{"compound": "AuCu on a Si (110) substrate, with Ba segregation", "method": "ML-r2SCAN meta-GGA", "specific interface energy γi [J m⁻²]": 0.48}
{"compound": "Zn on a GaN (0001) substrate", "method": "ML-r2SCAN meta-GGA", "specific interface energy γi [J m⁻²]": 1.11}
{"compound": "YNi on an AlN (101̄0) substrate", "method": "ML-r2SCAN meta-GGA", "specific interface energy γi [J m⁻²]": 1.21}
{"compound": "V₂Ga₅ on a Si (111) substrate", "method": "ML-r2SCAN meta-GGA", "specific interface energy γi [J m⁻²]": 1.09}
{"compound": "ErPt₃ on a ZnO (101̄0) substrate", "method": "ML-r2SCAN meta-GGA", "specific interface energy γi [J m⁻²]": -0.04}
{"compound": "ZrGe2 on H-terminated diamond(111)", "method": "ML-r2SCAN meta-GGA", "specific interface energy γi [J m⁻²]": 0.25}
{"compound": "HfNi2Ga on AlN(10-10)", "method": "ML-r2SCAN meta-GGA", "specific interface energy γi [J m⁻²]": 1.70}
{"compound": "Ni on an AlGaN₂ (0001) substrate", "method": "ML-r2SCAN meta-GGA", "specific interface energy γi [J m⁻²]": 1.78}
{"compound": "AuGa₂ on a Si (111) substrate, with Zr segregation", "method": "ML-r2SCAN meta-GGA", "specific interface energy γi [J m⁻²]": 0.31}
{"compound": "Zr₃Au on a GaAs (110) substrate", "method": "ML-r2SCAN meta-GGA", "specific interface energy γi [J m⁻²]": -0.46}
{"compound": "RuAl on a ZnO (101̄0) substrate", "method": "ML-r2SCAN meta-GGA", "specific interface energy γi [J m⁻²]": 0.21}
{"compound": "Be₂Fe on a 6H-SiC (0001̄) substrate", "method": "ML-r2SCAN meta-GGA", "specific interface energy γi [J m⁻²]": 2.62}
{"compound": "Nb₃Sb on a SiGe (110) substrate", "method": "ML-r2SCAN meta-GGA", "specific interface energy γi [J m⁻²]": 0.70}
{"compound": "TiRh3 on BeTe(110)", "method": "ML-r2SCAN meta-GGA", "specific interface energy γi [J m⁻²]": 0.54}
{"compound": "TaN on an InP (110) substrate", "method": "ML-r2SCAN meta-GGA", "specific interface energy γi [J m⁻²]": -0.28}
{"compound": "AuAl₂ on an AlGaN₂ (0001) substrate", "method": "ML-r2SCAN meta-GGA", "specific interface energy γi [J m⁻²]": 1.07}